Estimated by a model fitted to DFT

surrogate HSE06 hybrid DFT gives C replacing Mg complexed with an interstitial Be atom in MgO (magnesium monoxide) (Fm-3m, cubic) (remark: shallow levels aren't counted) a (-/0) level's depth below the conduction band minimum of 1.3 eV.
ML-HSE06 hybrid DFT gives In replacing Y complexed with Te replacing O in C-type yttrium sesquioxide (remark: shallow levels aren't counted) a (2+/4+) level relative to the valence band maximum of 0.76 eV.
ML-estimated HSE06 hybrid DFT predicts that Cu replacing Ga complexed with Zn replacing Ga in wurtzite gallium mononitride (P63mc, hexagonal) has a binding energy Eb for Cu(Ga)^0 + Zn(Ga)^0 → (Cu(Ga)–Zn(Ga))^0 (energy released on pairing) of 0.43 eV.
ML-r2SCAN meta-GGA gives migration of the W interstitial in zinc-blende ZnSe (q = 0) a migration barrier of 1.11 eV.
surrogate HSE06 hybrid DFT predicts that In replacing C complexed with Sc replacing C in 4H-carborundum has a binding energy Eb for In(C)^- + Sc(C)^- → (In(C)–Sc(C))^2- (energy released on pairing) of -0.06 eV.
surrogate HSE06 hybrid DFT gives Mg replacing Hf complexed with an interstitial K atom in HfZrO4 (hafnium zirconate) (Pc, monoclinic) (ordered alloy structure) (remark: shallow levels aren't counted) a (-/+) level relative to the valence band maximum of 0.94 eV.
ML-predicted HSE06 hybrid DFT predicts that Hf on Sr's site next to Sb on Ti's site in tetragonal SrTiO3 (I4/mcm) (remark: shallow levels aren't counted) has a (2+/3+) level relative to the valence band maximum of 3.24 eV.
ML-estimated HSE06 hybrid DFT predicts that Ca replacing Sn complexed with W replacing Sn in rutile tin(IV) oxide (P42/mnm, tetragonal) has a binding energy Eb for n-type limit, EF = Ec (energy released on pairing) of 1.52 eV.
ML-r2SCAN meta-GGA predicts that O migration by the interstitial mechanism in C (Fd-3m) (diamond-cubic, charge -2) has a migration barrier of 2.39 eV.
ML-estimated HSE06 hybrid DFT gives interstitial Co next to interstitial F in monoclinic HfO2 (P21/c) a binding energy Eb for Co(i)^0 + F(i)^- → (Co(i)–F(i))^- (energy released on pairing) of 0.32 eV.
estimated r2SCAN meta-GGA gives migration of the Ge interstitial in cuprite red copper oxide (q = +4) a migration barrier of 0.93 eV.
estimated HSE06 hybrid DFT gives P replacing Si complexed with an interstitial Fe atom in alpha-quartz silicon(IV) oxide (P3221, trigonal) a binding energy Eb for P(Si)^+ + Fe(i)^+ → (P(Si)–Fe(i))^2+ (energy released on pairing) of -1.3 eV.
estimated r2SCAN meta-GGA gives S migration by the interstitial mechanism in GeO2 (P42/mnm) (rutile, charge -2) a migration barrier of 0.66 eV.
ML-estimated HSE06 hybrid DFT predicts that a vacancy on the In sublattice complexed with an O self-interstitial in bixbyite diindium trioxide has a binding energy Eb for V(In)^0 + O(i)^0 → (V(In)–O(i))^0 (energy released on pairing) of 1.52 eV.
ML-HSE06 hybrid DFT gives Mg replacing Zr complexed with Re replacing Zr in monoclinic zirconium(IV) oxide (remark: shallow levels aren't counted) a (+/3+) level relative to the valence band maximum of 0.77 eV.
ML-HSE06 hybrid DFT predicts that Cl on Si's site next to interstitial F in diamond cubic Si (Fd-3m) has a binding energy Eb for Cl(Si)^0 + F(i)^+ → (Cl(Si)–F(i))^+ (energy released on pairing) of 2.18 eV.
ML-predicted HSE06 hybrid DFT gives Mg on Si's site next to interstitial Na in Si2N2O (Cmc21) a binding energy Eb for Mg(Si)^- + Na(i)^+ → (Mg(Si)–Na(i))^0 (energy released on pairing) of 1.39 eV.
ML-HSE06 hybrid DFT gives Ag replacing Zn complexed with Ni replacing Zn in wurtzite zinc monoxide (P63mc, hexagonal) (remark: shallow levels aren't counted) a (+/2+) level relative to the valence band maximum of 0.08 eV.
ML-HSE06 hybrid DFT gives F replacing P complexed with F replacing P in zinc-blende indium monophosphide (F-43m, cubic) a binding energy Eb for F(P)^0 + F(P)^+ → (F(P)–F(P))^+ (energy released on pairing) of 1.06 eV.
surrogate HSE06 hybrid DFT gives B replacing Ge complexed with N replacing Si in zinc-blende SiGe (ordered alloy structure) a binding energy Eb for neutral pair from neutral constituents (energy released on pairing) of 0.57 eV.
ML-r2SCAN meta-GGA gives V(O)-mediated Te(O) diffusion in corundum aluminum(III) oxide (q = -2) a migration barrier of 5.22 eV.
surrogate HSE06 hybrid DFT gives Si replacing O complexed with Y replacing Ga in beta-gallium sesquioxide (C2/m, monoclinic) (remark: shallow levels aren't counted) a (+/2+) level relative to the valence band maximum of 2.59 eV.
estimated HSE06 hybrid DFT gives Ag replacing Si complexed with C replacing N in β-trisilicon tetranitride a binding energy Eb for Ag(Si)^- + C(N)^- → (Ag(Si)–C(N))^2- (energy released on pairing) of 1.49 eV.
surrogate HSE06 hybrid DFT gives As on O's site next to Sc on Ti's site in anatase TiO2 (I41/amd) (remark: shallow levels aren't counted) a (+/2+) level relative to the valence band maximum of 2.52 eV.